At the ML-r²SCAN level, BeAg2SiS4 (space group No. 121) shows an electronic permittivity of 5.8. According to ML-r2SCANh, Ta7LaO19 (space group No. 164) has an electronic permittivity of 4.8. At the ML-r²SCAN level, TiNdLiO4 (space group No. 129) shows an electronic permittivity of 4.4. At the ML-r²SCAN level, CdGa26P26S (space group R3m) shows an electronic permittivity by r2SCAN of 9. According to ML-r²SCAN, NbHoSr2S6 (space group No. 14) has an electronic permittivity of 9. According to ML-HSE, K2TiF6 (space group P-1) has an electronic permittivity of 2.1. According to ML-HSE, SnCoPa (space group No. 216) has an electronic permittivity of 24. At the ML-r²SCAN level, CsHSeO4 (space group No. 14) shows an electronic permittivity of 2.4. At the ML-HSE level, Co2Al8O15 (space group P-1) shows an electronic permittivity of 3.6. At the ML-r²SCAN level, Nb3TaRb3KO12 (space group No. 2) shows an electronic permittivity by r2SCAN of 3.7. At the ML-r²SCAN level, Hg6Ba3SeF16 (space group No. 12) shows an electronic permittivity by r2SCAN of 3.1. According to ML-HSE, Ca3NiSe4O12 (space group No. 88) has an electronic permittivity of 3.0. According to ML-r2SCAN+U and HSE06, FeAgH4 (space group No. 63) has an electronic permittivity of 6.5. According to ML-r2SCAN and r2SCAN+rVV10, ZnSrTe2 (space group No. 166) has an electronic permittivity of 5.9. According to ML-r²SCAN, W3VRb2O12 (space group No. 12) has an electronic permittivity by r2SCAN of 5.1. According to ML-HSE, Sr5CuIr4O18 (space group Pm) has an electronic permittivity of 6.3. According to ML-r²SCAN, Ga4Ge3O12 (space group No. 12) has an electronic permittivity of 3.7. According to ML-r2SCAN+U and HSE06, Y3WO7 (space group C2221) has an electronic permittivity of 4.3. According to ML-r²SCAN, GeSn2O6 (space group No. 15) has an electronic permittivity by r2SCAN of 3.3. At the ML-HSE level, Mn2Li14S9 (space group No. 147) shows an electronic permittivity of 3.9. According to ML-r²SCAN, Cu3Fe2In3Mg6O18 (space group No. 14) has an electronic permittivity by r2SCAN of 6.5. According to ML-HSE, TlIn7Te8Se4 (space group P2/m) has an electronic permittivity of 7.9. According to ML-r²SCAN, La10Ca2O17 (space group No. 1) has an electronic permittivity by r2SCAN of 4.0. According to ML-r2SCAN and PBEsol+U, CsSb4F13 (space group No. 82) has an electronic permittivity of 2.7. According to ML-HSE, UCs2O2F4 (space group No. 12) has an electronic permittivity of 2.4. At the ML-HSE level, CsY2BiO6 (space group R-3) shows an electronic permittivity of 3.2. According to ML-HSE, Ca3Sr3Sb2N2 (space group No. 194) has an electronic permittivity of 7.8. According to ML-r2SCANh, NaAgAl2S4 (space group P63mc) has an electronic permittivity of 4.8. According to ML-r2SCAN and r2SCAN+rVV10, Rb2NaInP2 (space group Ibam) has an electronic permittivity of 6.0. At the ML-HSE level, Hf4FeLaBa4O15 (space group No. 65) shows an electronic permittivity of 4.3. At the ML-HSE06, on the structure from r2SCAN+rVV10 level, HgCsI3 (space group No. 36) shows an electronic permittivity in HSE06 of 4.1. At the ML-r²SCAN level, Zr7TiCr4O48P8 (space group No. 1) shows an electronic permittivity by r2SCAN of 3.2.